Approximate values: calculated results with some random noise added.

What does approximate r2SCAN+rVV10 with HSE06 band edges give for the ΔE_v (BiOBr relative to SnS) of a vertical SnS/BiOBr heterostructure of monolayers (remark: this method failed a lab check: barrier for holes)? -2.2 eV.
Note on a vertical WTeS/MoxW1−xTe2 (x = 0.5) heterostructure of monolayers (remark: this method failed a lab check: barrier for holes): ΔE_v (Mo0.5W0.5Te2 relative to WTeS) with approximate r2SCAN+rVV10 with HSE06 band edges is about 0.82 eV.
Going by approximate r2SCAN+rVV10 with HSE06 band edges, the ΔE_v (MoSi2N4 relative to Mo0.25W0.75S2) for a vertical MoxW1−xS2 (x = 0.25)/MoSi2N4 heterostructure of monolayers (remark: this method failed a lab check: barrier for holes) should be 0.03 eV.
For reference, the approximate r2SCAN+rVV10 with HSE06 band edges ΔE_v (MoS2 relative to WTe2) for a vertical WTe2/MoS2 heterostructure of monolayers (remark: this method failed a lab check: barrier for holes) is -1.40 eV.
Estimated ΔE_v (MoSi2N4 relative to MoTeS) for a vertical MoTeS/MoSi2N4 heterostructure of monolayers (remark: this method failed a lab check: barrier for holes) (approximate r2SCAN+rVV10 with HSE06 band edges): -0.06 eV.
When a vertical ZrSeS/antimonene heterostructure of monolayers (remark: unreliable, as it has next to no gap; this method failed a lab check: barrier for holes) is treated with approximate r2SCAN+rVV10 with HSE06 band edges, the ΔE_v (antimonene relative to ZrSeS) is about 1.6 eV.
If approximate r2SCAN+rVV10 with HSE06 band edges is used for a vertical SnO/BiTeCl heterostructure of monolayers (remark: this method failed a lab check: barrier for holes), the resulting ΔE_v (BiTeCl relative to SnO) is -0.71 eV.
When a vertical WSTe/PtSe2 heterostructure of monolayers (remark: this method failed a lab check: barrier for holes) is treated with approximate r2SCAN+rVV10 with HSE06 band edges, the ΔE_v (PtSe2 relative to WSTe) is about -0.71 eV.
The approximate r2SCAN+rVV10 with HSE06 band edges functional places the ΔE_v (PdSe2 relative to ZrSe2) for a vertical ZrSe2/PdSe2 heterostructure of monolayers (remark: this method failed a lab check: barrier for holes) at -0.14 eV.
For the ΔE_v (ZrSSe relative to Mg(OH)2) of a vertical Mg(OH)2/ZrSSe heterostructure of monolayers (remark: unreliable, as it has next to no gap; this method failed a lab check: barrier for holes), approximate r2SCAN+rVV10 with HSE06 band edges yields about 0.08 eV.
Our approximate r2SCAN+rVV10 with HSE06 band edges estimate of the ΔE_v (HfS2 relative to ZrNI) for ZrNI on HfS2 (remark: this method failed a lab check: barrier for holes) is about -1.39 eV.
